Surrogate-model predictions

crystal & symmetry & system & theory & remark & result \\
\hline
4H-SiC & - & Mg-for-Si substitution paired with a B-for-C substitution & surrogate HSE & shallow levels aren't counted & (0/1−) charge transition level below the CBM 2.28 eV \\
HfSiO4 & I41/amd & Na on Si's site next to Si on Hf's site & estimated HSE & shallow levels aren't counted & (0/1−) charge transition level below the CBM 5.59 eV \\
bixbyite In₂O₃ & No. 206 & Ti-for-In substitution paired with a Cd-for-In substitution & surrogate HSE & shallow levels aren't counted & (2+/1+) charge transition level below the CBM 2.48 eV \\
monoclinic HfO₂ & - & Ta-for-Hf substitution paired with an As-for-Hf substitution & estimated HSE & shallow levels aren't counted & (0/2−) charge transition level below the CBM 1.09 eV \\
zinc-blende InP & F-43m & Li on In's site next to interstitial F & ML-estimated HSE & shallow levels aren't counted & (1+/0) charge transition level below the CBM 1.22 eV \\
C & No. 227 & substitutional Se paired with substitutional P & ML-HSE & shallow levels aren't counted & (1+/0) charge transition level below the CBM 1.71 eV \\
alpha-Al2O3 & R-3c & F on O's site next to K on Al's site & surrogate HSE & shallow levels aren't counted & (1+/0) charge transition level below the CBM 6.81 eV \\
ceria (CeO₂) & No. 225 & Cu interstitial defect paired with a Co interstitial defect & ML-HSE & shallow levels aren't counted & (1+/0) charge transition level below the CBM 0.37 eV \\
monoclinic ZrO₂ & - & Be interstitial defect paired with O on the Zr site & surrogate HSE & shallow levels aren't counted & (4+/3+) charge transition level below the CBM 4.58 eV \\
Ge & - & Na interstitial defect paired with substitutional P & estimated HSE & shallow levels aren't counted & (2+/0) charge transition level below the CBM 0.23 eV \\